Estimated by a model fitted to DFT

## alpha-quartz silica, complex of substitutional strontium on the silicon site and an iron interstitial defect
estimated HSE06 results
remark: shallow levels aren't counted
transition level ε(−/0) measured down from the CBM: 4.72 eV

## tetragonal zirconium silicate (ZrSiO4) (I41/amd), migration of the palladium interstitial, zircon-type, +3 charge state
estimated r2SCAN results
migration barrier: 0.8 eV

## monoclinic HfO2 (P21/c), Al on Hf's site next to interstitial Cr
surrogate HSE06 results
association energy (positive if bound) for (Al_Hf–Cr_i) (q = +2) formed from Al_Hf (q = -1) + Cr_i (q = +3): 1.89 eV

## alpha-alumina, complex of substitutional calcium on the aluminum site and substitutional zinc on the aluminum site
ML-predicted HSE06 results
association energy (positive if bound) for (Ca_Al–Zn_Al) (q = +2) formed from Ca_Al (q = +1) + Zn_Al (q = +1): 0.32 eV